{"compound": "tetragonal gallium arsenate (100) surface", "space_group": "I-4, #82", "method": "ML-DFT (r2SCAN)", "ionisation energy [eV]": 8.95}
{"compound": "rhombohedral Sc3O3N", "space_group": "R-3m, #166", "method": "an ML model of an optimally tuned hybrid", "estimated electronic band gap [eV]": 4.01}
{"compound": "Sb3Fe gate electrode on a-ZrO2", "method": "ML-DFT (r2SCAN)", "remark": "a learned potential made the glass; this method failed a lab check", "WF_eff [eV]": 4.62}
{"compound": "tetragonal YRh2Ga2", "space_group": "I4/mmm, #139", "method": "ML-DFT (r2SCAN)", "remark": "without LO-TO splitting", "ω_max(Γ) [cm^-1]": 250}